Estimates, from a fitted model

For each compound: ML-estimated fundamental band gap [electron volts]; ML-estimated T_m [kelvin]; ML-estimated highest phonon frequency [cm⁻¹]; ML-estimated Debye temperature [K]
ZnOP0.072As0.008 (P6_3mc): 3.19, 1853, 680, 424
Sb2SO6: 4.43, 739, 1100, 245
Ga0.98Co0.02N: 3.06, 2310, 690, 622
ZnCaP2O7: 6.59, 1331, 1200, 487
Sn3ZnCs2S8: 2.77, 1018, 400, 188
Ca2SnSe2S1.7O0.3: 2.19, 1277, 470, 231
ZnSe0.9F0.1 (R-3m): 2.42, 1450, 290, 255
Na2K2SiO4: 5.23, 1223, 900, 420
Hg0.64Cd0.36Al2Se4: 2.48, 1334, 390, 223
MnGeSe3: 1.72, 1052, 330, 203
AlFeAs2O6: 2.73, 1135, 900, 413
Ge3Bi2.9Sm0.1O10.5: 3.59, 1253, 890, 309
NaBi0.5Co0.5Cu2F8 (I422): 3.10, 902, 590, 326
TiCe3S7: 1.15, 1798, 370, 298
NaTb2CuSe4: 1.65, 1466, 210, 228
Al5Cd4RbO12: 3.65, 1723, 830, 406
CaSnP2O8: 5.11, 1534, 1200, 489
RhAgGeO4: 2.10, 1390, 760, 343
Pb2CsI5: 2.60, 717, 120, 96.1
Ga0.8Cu0.2Se: 1.71, 1287, 270, 260
Cs1.97K0.03AgBiBr6: 2.14, 823, 180, 137
AsGePt: 0.71, 1349, 300, 339
Cs2HgS2: 3.31, 894, 340, 118
Os6Ce4O19: 0.17, 1775, 690, 371
Y3PS5Br2: 2.67, 1305, 490, 244
RbH5I2O6Cl4: 3.45, 403, 2200, 180
Mo3Al2Ca3N10: 2.22, 1630, 1000, 481
Si0.9Ge0.1S2: 3.59, 1196, 610, 289
Mg0.96Cd0.04S: 5.02, 1904, 300, 513
SnFeNO4: 2.12, 1251, 1000, 407
FeS3Y: 0.84, 1435, 370, 319
Bi2Se0.56O2.44 (R-3m): 1.36, 1162, 490, 222